Approximate values from a learned model for possibly hypothetical materials

## Cd2GeSiAs4 [I-4], V on Si's site
ML-HSE results
remark: further charges may be stable
charge-state transition level (0/+) referenced to the VBM: 0.0 eV

## Dy2Ni2Al [P21212], (100) surface
an ML model of the study of adsorption in HSE06+D4 (starting from r²SCAN's structures) results
S adsorption energy (HSE06+D4): -3.4 eV